{"compound": "MgTi2N3 (01-12)", "space_group": "P-3m1", "method": "ML-BEEF-vdW, on RPBE's structures", "energy of adsorption E_ad of hydrogen at the BEEF-vdW level [eV]": 0.07}
{"compound": "Nb2Ni2In", "space_group": "P4/mbm", "method": "ML-r2SCAN", "ω_p [eV]": 2.97}
{"compound": "ZrGe2 on O-terminated diamond(001)", "method": "ML-r2SCAN", "interface energy per unit area [J/m^2]": -4.40}
{"compound": "MgAl2C2", "space_group": "P-3m1", "system": "Al vacancy", "method": "ML-r2SCAN with HSE06 band edges", "remark": "further charges may be stable", "charge-state transition level (0/-) referenced to the VBM [eV]": 0.47}